{"formula": "La2MnVS6", "sg": "P21/c", "case": "(11-3) surface", "xc": "ML-r²SCAN", "γ_surf [J/m²]": 0.62}
{"formula": "Sr₃RuV₄O₁₄F", "sg": "P4bm", "case": "(001)-oriented surface", "xc": "ML-r²SCAN", "γ_surf [J/m²]": 0.63}
{"formula": "K₄LuCuPd₆S₁₀", "sg": "Pnma", "case": "(100)-oriented surface", "xc": "ML-r²SCAN", "γ_surf [J/m²]": 0.35}
{"formula": "C₁₆H₈O₉Sn₃", "sg": "P-1", "case": "(120)-oriented surface", "xc": "ML-r2SCAN+rVV10", "γ_surf [J/m²]": 0.20}